{"formula": "KNi2CoO6", "sg": "Cmcm, No. 63", "xc": "ML-r2SCAN+U", "mean electron mass [electron masses]": 3.1}
{"formula": "K2SrMgCl6", "sg": "Fm-3m, No. 225", "xc": "ML-r2SCAN+rVV10", "mean electron mass [electron masses]": 0.40}
{"formula": "BaSn2Br6", "sg": "C2/m", "xc": "ML-r2SCAN+rVV10", "mean electron mass [electron masses]": 0.59}
{"formula": "NiGeMoO6", "sg": "P-31c, No. 163", "xc": "ML-r2SCAN", "mean electron mass [electron masses]": 1.23}
{"formula": "B6H9SbO5Se", "sg": "P4/n, No. 85", "xc": "ML-r2SCAN+rVV10", "mean electron mass [electron masses]": 1.44}
{"formula": "VF4", "sg": "P21/c", "xc": "ML-r2SCAN+rVV10", "mean electron mass [electron masses]": 20.0}
{"formula": "ScO(OH)", "sg": "P21/m", "xc": "ML-r2SCAN", "mean electron mass [electron masses]": 1.65}
{"formula": "SrZnBiH", "sg": "P-1", "xc": "ML-r2SCAN", "mean electron mass [electron masses]": 0.263}
{"formula": "Cs6CaCl8", "sg": "Fm-3m, No. 225", "xc": "ML-r2SCAN+rVV10", "mean electron mass [electron masses]": 0.46}
{"formula": "Lu2VO5", "sg": "I-4", "xc": "ML-r2SCAN+U", "mean electron mass [electron masses]": 5.1}
{"formula": "ZnAl2SnO6", "sg": "R3, No. 146", "xc": "ML-r2SCAN+rVV10", "mean electron mass [electron masses]": 0.34}
{"formula": "Na2Sb2(P2O7)3", "sg": "P63/m, No. 176", "xc": "ML-r2SCAN", "mean electron mass [electron masses]": 0.95}
{"formula": "K6Rb3Dy2Au3O9", "sg": "Pnnm", "xc": "ML-r2SCAN", "mean electron mass [electron masses]": 1.02}
{"formula": "BaMo3(BO3)4", "sg": "C2, No. 5", "xc": "ML-r2SCAN+U", "mean electron mass [electron masses]": 8.8}
{"formula": "Sr2La3Cr3Ti2O15", "sg": "Cmmm, No. 65", "xc": "ML-r2SCAN+U", "mean electron mass [electron masses]": 2.26}
{"formula": "C11H12N2O9", "sg": "P-1, No. 2", "xc": "ML-r2SCAN+rVV10", "mean electron mass [electron masses]": 6.3}